BiCuF₂LaNP (I4/mmm)
functional: ML-DFT-r2SCAN
cohesive energy: 4.65 eV/atom